Machine-learning estimates for possibly hypothetical materials (not first-principles results).

| crystal | symmetry | method | result |
|---|---|---|---|
| Ti3PNS | P-3m1 | ML-r2SCAN meta-GGA | reflectance (633 nm) 61.7 % |
| LiIrSe2 | I4/mmm | ML-r2SCAN+rVV10 | lead of parallel spins over the best other order -6 meV per magnetic atom |
| In0.1875Al0.8125As0.9375P0.0625/Al0.25Ga0.75As0.0625P0.9375 on GaAs(001) | - | ML-HSE06 + SOC | predicted second layer's gap 1.71 eV |
| triclinic Si$_{2}$H$_{6}$Se | P-1 | ML-r2SCAN+rVV10 | zero point energy 158 meV/atom |
| monoclinic La$_{4}$NiSe$_{7}$ | C2/m | ML-r2SCAN meta-GGA | elastic constant (C33) 81 GPa |
| hexagonal SrHg$_{2}$ | P6$_{3}$/mmc | ML-r2SCAN meta-GGA | wavelength (dip in reflectance) 537 nm |
| rhombohedral Al$_{3}$Si$_{9}$Ni$_{4}$Ge$_{4}$ | R3m | ML-r2SCAN meta-GGA | magnetic moment 0.000 μB/atom |
| trigonal NaSrGaCl$_{6}$ | P-31c | ML-r2SCAN+rVV10 shifted to the HSE06 gap | refractive index at long wavelengths 1.69 |